Machine-learning estimates (not calculations):

Compound & Symmetry & System & Method & Remark & Result \\
\hline
SrYInCl$_{6}$ & P-31c, trigonal & - & ML-r2SCAN+rVV10 & - & formation energy -2.35 eV/atom \\
Ga$_{8}$C$_{3}$N$_{4}$ & R-3m, rhombohedral & (0001)-oriented surface & ML-DFT (r2SCAN) & - & work function 4.27 eV \\
NaTa$_{0.5}$Sb$_{0.5}$O$_{3}$/LaScO$_{3}$ heterostructure, (001) orientation, at the in-plane lattice constant of AgNbO$_{3}$ & - & - & an ML model of a dielectric-dependent hybrid with spin–orbit coupling & this method failed a lab check & electron barrier from the first layer into the second 1.63 eV \\
Ti4RuSi & Cmmm & - & ML-DFT (r2SCAN) & - & formation energy -0.52 eV/atom \\
CaThB$_{4}$C$_{2}$ & R-3m, rhombohedral & (10-14)-oriented surface & ML-DFT (r2SCAN) & - & work function 2.97 eV \\
Sr$_{3}$P$_{6}$O$_{6}$N$_{8}$ & P-3, trigonal & hydrogen interstitial (H$_\text{i}$), in the growth that favours it most & ML-r2SCAN with HSE06 band edges & further charges may be stable & formation energy with Fermi level in mid gap 1.74 eV \\
NdCd$_{3}$P$_{3}$ & P6$_{3}$/mmc, hexagonal & carbon-for-phosphorus substitution (C$_\text{P}$), in the growth that favours it most & ML-r2SCAN with HSE06 band edges & further charges may be stable & formation energy with Fermi level in mid gap 2.42 eV \\
Cs$_{3}$Ag$_{2}$CoCl$_{9}$ & C2/m, monoclinic & - & ML-r2SCAN+U & - & predicted band gap 0.00 eV \\